AlAs2Ti2 in #83 was studied in ML-r2SCAN, where its universal anisotropic index equals 0.36. Within ML-r2SCAN, Mg2Ni4InSb in P1 is found to have a universal anisotropic index of 0.86.